Note: every value here is a machine-learned estimate of the named method's result; none was calculated or measured. Some random noise has been added.

The minimum segregation energy (interface minus semiconductor interior, at the most favourable site) for the Ni interstitial located at the Ge(110)/V3Pd boundary (remark: an idealized interface), according to ML-estimated r2SCAN, is about -1.90 eV.
The segregation energy obtained with ML-estimated r2SCAN for a substitutional C atom at the boundary between Si(110) and a film of EuSi2 (remark: an idealized interface) is -1.84 eV.
Note that the ML-estimated r2SCAN segregation energy (energy change on moving the dopant from inside the semiconductor to its most stable interface site) for Ga at a site normally held by Ge at the boundary between Ge(111) and a film of TaGe2 (CrSi2 type) (remark: an idealized interface) is -0.5 eV.
ML-estimated r2SCAN puts the segregation energy per dopant atom for interstitial O placed at the amorphous Al0.7Ca0.3O1.35-on-SiGe3(001) interface (remark: an idealized interface; a learned potential made the glass) at about 0.1 eV.
For the Li_i defect located at the Si(111)/Ti5Sn3 boundary (remark: an idealized interface), we find the ML-estimated r2SCAN interface segregation energy (referenced to the dopant inside the semiconductor, negative if the best interface site attracts it) to be -0.56 eV.
We consider interstitial S sitting between the ScGe film and the Si(001) surface (remark: an idealized interface), for which the ML-estimated r2SCAN segregation energy (negative when the best interface site is more stable than a site inside the semiconductor) is -2.0 eV.
